Approximate values from a learned model for known or invented materials

ML-r2SCAN predicts that largely disordered Rh₃Mg in contact with a-HfO₂ (remark: a learned potential made the glass; this method failed a lab check) has an effective gate work function φm,eff of 4.39 eV. ML-r2SCAN gives BaGa in contact with a-HfO₂, with 2 O/nm² at the interface (remark: a learned potential made the glass; this method failed a lab check) an effective gate work function φm,eff of 3.35 eV. ML-r2SCAN gives largely disordered MgRu in contact with a-ZrO₂, with 2 O/nm² at the interface (remark: a learned potential made the glass; this method failed a lab check) an effective gate work function φm,eff of 3.72 eV. ML-r2SCAN predicts that crystalline Hf₃AlC₄ in contact with a-HfO₂ (remark: a learned potential made the glass; this method failed a lab check) has an effective gate work function φm,eff of 3.64 eV.